Machine-learning estimates, not calculations

ferroelectric orthorhombic HfO2, Na atom at an interstitial site beside a Se atom occupying an O site by ML-estimated HSE06 => equilibrium binding energy at mid-gap 0.15 eV